Approximate values: calculated results with some random noise added.

For the Nb-Ga pair (Nb$_{Zr}$–Ga$_{Zr}$) in monoclinic ZrO$_2$ (P2$_1$/c, monoclinic), the approximate HSE (-/2-) level's depth below the conduction band minimum is about 0.8 eV.
The approximate r²SCAN number for the partition energy in In$_{0.5}$Ga$_{0.5}$As relative to InP of Bi substituting for As or P at the In$_{0.5}$Ga$_{0.5}$As/InP(001) interface (1.43 × 10¹⁴ atoms per square centimeter) is -0.15 eV.
Approximate HSE predicts the pairing energy (positive if bound) for neutral pair from neutral constituents for the vacancy-Na pair (Va$_{O}$–Na$_{Mg}$) in rock-salt MgO to be about 4.0 eV.
Checked the approximate HSE migration barrier for 3D percolation for Va$_{O}$-mediated C$_{O}$ diffusion in rock-salt MgO (Fm-3m, cubic, q=-2) and got 4.81 eV.
As for Va$_{Hf}$-mediated Al$_{Hf}$ diffusion in polar orthorhombic HfO$_2$ (Pca2$_1$, orthorhombic, q=-5) (remark: The guest and the vacancy have formal charges of one sign, so they may repel, and be kept together only by the definition), the energy barrier for migration along [0 0 1] with approximate HSE comes out at about 2.60 eV.
At the approximate r2SCAN+rVV10 level, the work of separation for a film of hexagonal Ho(10-10) on tetragonal AlInP$_2$(100) [zincblende (110)] (remark: this method failed a lab check: work of separation) is about 2.9 J/m2.
For reference, the approximate HSE ΔE (substituting for As in Al$_{0.5}$Ga$_{0.5}$As atomic layer 2, relative to the main interface site) for substitutional O on the As site at the Al$_{0.5}$Ga$_{0.5}$As/GaAs(001) interface (1.56 × 10¹⁴ atoms per square centimeter) is about 0.0 eV.
